Estimated by a model fitted to DFT

compound, symmetry, case, method, remark, result
w-aluminum nitride, -, C-for-N substitution complexed with a Ga-for-N substitution, ML-HSE06, shallow levels aren't counted, double donor level (1+/2+) below Ec 4.13 eV
fluorite-type calcium fluoride, "Fm-3m, #225", "diffusion of interstitial Ba, 2+ charge state", ML-estimated r2SCAN, -, migration barrier 1.86 eV
zincite (zinc oxide), -, missing O atom complexed with an interstitial Cl atom, ML-estimated HSE06, shallow levels aren't counted, transition level (1+/3+) above Ev 0.9 eV
α-quartz silica, "P3_221, #154", Te-for-O substitution complexed with an interstitial Be atom, estimated HSE06, shallow levels aren't counted, triple donor level (2+/3+) above Ev 0.04 eV